Machine-learning estimates, not calculations

cubic HfRu(110) with a MgCu2-type ScNi2(110) overlayer by ML-r2SCAN+rVV10 -> work of separation 4.09 J/m²